Neural-network predictions for materials that may not exist (not simulated directly):

Task: estimate the ML-r²SCAN+rVV10 result for Bi2TlS4 (space group R-3m).
Answer: cohesive energy 3.2 eV/atom